Estimated by a model fitted to DFT

Ce(111)/NbO(110) interface by surrogate r2SCAN+rVV10 (remark: this method has passed no lab check, and failed one on pairs that react) => work of separation 3.15 J/m^2
KAuO₂(011) (Pmmm) with a Ni₅Ge₃(100) (C2) overlayer by surrogate r2SCAN+rVV10 (remark: this method failed a lab check: work of separation) => work of separation 1.42 J/m^2
Pm-3m NbIr3(110) on P4/mmm MnGa(001) by surrogate r2SCAN+rVV10 => work of separation 5.29 J/m^2
GeO₂(110) (P4₂/mnm) with a Mo₂N(001) (I4₁/amd) overlayer by surrogate r2SCAN+rVV10 (remark: this method failed a lab check: work of separation) => work of separation 2.11 J/m^2
GaP(111)A (F4̄3m) with a Rh(110) (Fm3̄m) overlayer by surrogate r2SCAN+rVV10 (remark: this method failed a lab check: work of separation) => work of separation 3.75 J/m^2
P42/nmc ZrO2(101) on Cmcm CaSO4(100) by surrogate r2SCAN+rVV10 => work of separation 1.02 J/m^2
MgSiN₂(010) (Pna2₁) with a TbHg(100) (Pm3̄m) overlayer by surrogate r2SCAN+rVV10 (remark: this method failed a lab check: work of separation) => work of separation 2.91 J/m^2
Fm-3m Yb(100) on P63/mcm Nb5N6(10-10) by surrogate r2SCAN+rVV10 => work of separation 3.21 J/m^2
Ar(100) (Fm3̄m) with a SiGe(110) (F4̄3m) overlayer by surrogate r2SCAN+rVV10 => work of separation 0.1 J/m^2
Sr₃V₂O₈(011̄2) (R3̄m) with a NbB(111) (Cmcm) overlayer by surrogate r2SCAN+rVV10 (remark: this method failed a lab check: work of separation) => work of separation 1.36 J/m^2
Hf(0001)/CoSi₂(110) interface by surrogate r2SCAN+rVV10 (remark: this method has passed no lab check, and failed one on pairs that react) => work of separation 4.47 J/m^2
C2/m CuAl(11-2) on P6/mmm MgB2(10-11) by surrogate r2SCAN+rVV10 => work of separation 2.57 J/m^2
Cmcm ZrGe2(010) on Pnma SrRuO3(100) by surrogate r2SCAN+rVV10 => work of separation 2.96 J/m^2
Pnma FeB(210) on P63/mmc Cd(10-10) by surrogate r2SCAN+rVV10 => work of separation 1.7 J/m^2
P-421c Pd4S(001) on Fm-3m BaSe(100) by surrogate r2SCAN+rVV10 (remark: this method failed a lab check: work of separation) => work of separation 1.42 J/m^2
Tc(0001) (P6₃/mmc) with a Zr₉S₂(001) (I4₁/amd) overlayer by surrogate r2SCAN+rVV10 => work of separation 4.19 J/m^2